Estimated by a model fitted to DFT

Q: What does surrogate HSE give for K on Ga's site next to K on Ga's site in wurtzite GaN (space group P63mc)?
A: The E_bind (positive means attraction) for K_Ga^{0} + K_Ga^{0} ⇌ (K_Ga–K_Ga)^{0} is 1.86 eV.